Machine-learning estimates, not calculations

When ScPd3(111) on a TaTe2(20-1) substrate is calculated with ML-estimated r2SCAN+rVV10, the work of separation W_sep is 1.54 J/m^2.
We ran ML-estimated r2SCAN+rVV10 on Au(100) on a RuSi(100) substrate (remark: this method failed a lab check: work of separation) and found that its work of separation W_sep is 2.71 J/m^2.